Predictions of a model fitted to DFT for materials that may not exist (not simulated directly).

Bi2CrCo3 (#194) | ML-r2SCAN meta-GGA | spin polarization ratio at the Fermi level -12 %
Sc6Al7Si3NiPd4 (#139) | ML-r2SCAN meta-GGA | elastic tensor component C44 77 GPa